# Values estimated by a neural network for materials that may not exist

With ML-r2SCAN, we obtain for monoclinic Li2HfMg3O6 [Cm] a bulk elastic modulus of 132 GPa.

With ML-r2SCAN+rVV10, we obtain for Mg4Pd9SO25 [P-1] a bulk elastic modulus of 152 GPa.

Calculations on a film of AgZn on SiGe (100) with ML-r2SCAN yield an areal energy density of the interface of 0.86 J/m².

Calculations on Nowotny–Juza LiZnN (110) grown on cubic RbBr (100) with ML-r2SCAN+rVV10 (remark: this method failed a lab check) yield a W_sep of 0.40 J/m².

With ML-r2SCAN+rVV10, we obtain for orthorhombic FeP2 (001) grown on tetragonal CuGaS2 (110) (remark: this method failed a lab check) a W_sep of 1.45 J/m².

With ML-r2SCAN, we obtain for TaVO3F4 [P3m1] a hole mass of 4.4 m_e.

Calculations on monoclinic Er6Sc16Sn2Sb8Pd5 [Cm] with ML-r2SCAN yield a bulk elastic modulus of 82 GPa.

With ML-r2SCAN, we obtain for an isolated Ta impurity in cubic Mo [Im-3m] a solution energy E_sol (elemental solute reference) of -0.67 eV.

With ML-r2SCAN, we obtain for cubic Sc2Ir6C [Fm-3m] an intraband plasma frequency of 4.86 eV.

With ML-r2SCAN+rVV10, we obtain for fluorite-structured ThO2 (110) with a Mo (110) overlayer (remark: this method failed a lab check) a W_sep of 1.43 J/m².

With ML-r2SCAN+U, we obtain for monoclinic NaCu2O2 [C2/m] (at 300 K) a lattice thermal conductivity without isotope scattering of 7.4 W/(m·K).

With ML-r2SCAN, we obtain for a (112)-oriented surface of tetragonal ordered RhGa0.2Al0.8 [P4/mmm] an electron work function of 4.81 eV.

With ML-r2SCAN+rVV10 with HSE06 band edges, we obtain for Ca-ended orthorhombic perovskite-structured CaTiO3 (010) with a Ru (0001) overlayer an n-SBH of 1.05 eV.

Calculations on triclinic Si10Te14Pb3S9 [P1] (temperature: 300) with ML-r2SCAN+rVV10 yield an isotropic average of the lattice thermal conductivity tensor at 300 K without isotopic disorder (phonon Boltzmann equation, r2SCAN meta-GGA) of 0.36 W/(m·K).

Calculations on a (113)-oriented surface of tetragonal TaNi9In2 [P4/mmm] with ML-r2SCAN yield a specific surface energy of 1.99 J/m².

Calculations on monoclinic SrMoN3 [C2/m] with ML-r2SCAN yield a bulk elastic modulus of 105 GPa.